# A fitted model's guesses for known or invented materials (not simulated directly)

Within ML-r2SCAN meta-GGA, Mn6Rh2C (No. 225) is found to have a daylight through a 10 nm film of 20 %.

Within ML-r2SCAN meta-GGA, Ag14InFe (No. 123) is found to have a daylight through a 10 nm film of 38 %.